| Compound | Space group | Case | Theory | Remark | Result |
|---|---|---|---|---|---|
| Bi2KO9OsTc2 | I4/mmm | - | ML-HSE | - | ΔHf -1.30 eV atom⁻¹ |
| Fr2H4Hg | P2_1/m | (100) surface plane | ML-r²SCAN | - | surface formation energy 0.13 J m⁻² |
| Br4Cl4SnSrZr | P1 | - | ML-r²SCAN+rVV10 | - | electron effective mass 4.8 m_e |
| TiO2 (titanium dioxide) | I4_1/amd | S-for-O substitution, defect formation energy minimized over growth conditions | ML-r²SCAN with HSE06 band edges | further charges may be stable | formation energy for EF in the middle of the band gap 0.97 eV |
| Sr0.5Pb0.5Zr0.75Hf0.25O3/SrZr0.5Hf0.5O3 on KNbO3(001) | - | - | an ML model of a dielectric-dependent hybrid+SOC | this method failed a lab check | conduction band offset of SrZr0.5Hf0.5O3 with respect to Sr0.5Pb0.5Zr0.75Hf0.25O3 0.82 eV |
| ML ZrS3 on a Ni(100) electrode | - | - | ML-r²SCAN+rVV10 with HSE06 band edges | this method failed a lab check | Schottky barrier height for electrons 0.21 eV |
| CoRuS2 | P-4m2 | - | ML-r²SCAN+rVV10 | - | estimated E_gap 0.00 eV |
| Cr3IrB3 | Cmcm | (112) surface | ML-r²SCAN | - | surface formation energy 2.39 J m⁻² |
| GePbS2 | P2_1/c | - | ML-r²SCAN+rVV10 and HSE06 | - | ε∞ 10.0 |
| In0.1875Ga0.8125As0.6875Sb0.3125/InxAl1−xAs (x = 0.1875) on a (001) InP substrate | - | - | ML-HSE06+SOC | this method failed a lab check | conduction band offset of In0.1875Al0.8125As with respect to In0.1875Ga0.8125As0.6875Sb0.3125 0.52 eV |
| Ba9La2Hf12O36 | Cm | - | ML-r²SCAN | - | ε∞ 4.35 |
| Mg4BeSi10O25 | Cmme | - | ML-r²SCAN | - | ε∞ 2.21 |
| amorphous Ge83Se17 oxide | - | - | ML-r²SCAN | a learned potential made the glass | static relative permittivity εr 5.99 |
| In5Te8 | F-43m | - | ML-r²SCAN | - | plasma frequency ωp 1.37 eV |
| Mg3(BO3)2 (magnesium orthoborate) | Pnnm | Be-for-B substitution | ML-r²SCAN with HSE06 band edges | further charges may be stable | charge-state transition level (-/0) referenced to the VBM 1.87 eV |
| O7Ra2Ta2 | Cmcm | - | ML-r²SCANh | - | estimated E_gap 4.22 eV |
| I4InSr5 | I4/m | - | ML-r²SCAN | - | electron-phonon resistivity at 300 K 79 μΩ·cm |
| Bi11Na2O17 | R-3m | - | ML-r²SCAN | - | rigidity modulus 20.1 GPa |
| C20H44N4NiO4Ge2S4 | P-1 | - | ML-r²SCAN+rVV10 | - | estimated E_gap 1.91 eV |
| Y2GeF2 | C2 | - | ML-HSE | - | estimated E_gap 0.72 eV |
| Bi2O2S(110) [Pnnm]/CdS(111)A [F-43m] | - | - | ML-r²SCAN+rVV10 with HSE06 band edges | - | valence band offset of Bi2O2S with respect to CdS 0.27 eV |
| Ge3Mg2Se12Sr4 | Ama2 | - | ML-DD-RSH-CAM with spin-orbit coupling | - | estimated E_gap 3.18 eV |
| PbTiO3/Ba0.5Sr0.5TiO3 on La0.5Bi0.5Ga0.75In0.25O3(001) | - | - | an ML model of a dielectric-dependent hybrid+SOC | this method failed a lab check | valence band offset of PbTiO3 with respect to Ba0.5Sr0.5TiO3 0.91 eV |
| BaxPb1−xSnO3 (x = 0.5)/SrSnO3 on a (001) SrZrO3 substrate | - | - | an ML model of a dielectric-dependent hybrid+SOC | this method failed a lab check | valence band offset of Ba0.5Pb0.5SnO3 with respect to SrSnO3 0.56 eV |
| LaSc3(BO3)4 | C2/c | (010) surface, from the bulk band edges | ML-HSE | - | ionization potential (IP) 7.75 eV |
| monolayer ZrSe3 on ZrN(100) | - | - | ML-r²SCAN+rVV10 with HSE06 band edges | this method failed a lab check | Schottky barrier height for electrons 0.29 eV |
| Ca3Co on amorphous HfO2 | - | - | ML-r²SCAN | a learned potential made the glass; this method failed a lab check | effective work function (EWF) 3.25 eV |
| Cu8Pt | I4/mmm | - | ML-r²SCAN | - | ΔHf -0.06 eV atom⁻¹ |
| Nb2S9 | P-1 | (01-1) surface, from the bulk band edges | ML-HSE | - | ionization potential (IP) 5.50 eV |
| C5HfZr5 | C2/m | (001) surface plane | ML-r²SCAN | - | workfunction 2.93 eV |
| ML α-In2Se3 (octahedral In down) on an Au(111) electrode | - | - | ML-r²SCAN+rVV10 with HSE06 band edges | this method failed a lab check | Schottky barrier height for electrons -0.43 eV |
| GeS(001) [Pnma] deposited on ZnSnAs2(100) [I-42d] | - | - | ML-r²SCAN+rVV10 | this method failed a lab check | W_sep 0.48 J m⁻² |